Rough figures, taken from calculations and perturbed at random

ZnSe [F-43m], Ni migration by the vacancy mechanism, zinc-blende, on Zn's site, paired with a vacancy of Zn, charge -2, unpaired electrons: 2 | approximate r²SCAN | E_mig for 3D diffusion: 0.97 eV
hexagonal S2W [P6_3/mmc, No. 194], migration of the As interstitial, bulk 2H, q=+1, unpaired electrons: 2 | approximate r²SCAN (remark: r2SCAN's barrier changed by -0.22 eV from the smaller supercell to the larger, so it may not be converged in the cell's size) | migration barrier in the (0 0 1) plane: 0.21 eV
cubic CaF2 [Fm-3m, No. 225], migration of the Cr interstitial, fluorite-type, q=+3, unpaired electrons: 3 | approximate r²SCAN | E_mig for 3D diffusion: 2.15 eV
GeO2 [P3121], S migration by the interstitial mechanism, α-quartz, charge 0 | approximate r²SCAN | migration barrier height along [0 0 1]: 0.92 eV
tetragonal HfO4Si [I4_1/amd, No. 141], vacancy-mediated S diffusion on the O sublattice, zircon-type, q=+2 | approximate HSE | E_mig for 3D diffusion: 2.27 eV
OZn, migration of the Hf interstitial, q=+4 | approximate r²SCAN | migration barrier in the (0 0 1) plane: 1.7 eV
rhombohedral AlLaO3 [R-3c, No. 167], migration of the P interstitial, rhombohedral, q=-1 | approximate r²SCAN (remark: r2SCAN's barrier changed by -0.32 eV from the smaller supercell to the larger, so it may not be converged in the cell's size) | E_mig for 3D diffusion: 1.09 eV
GaP, migration of the In interstitial, q=+1 | approximate HSE | E_mig for 3D diffusion: 1.17 eV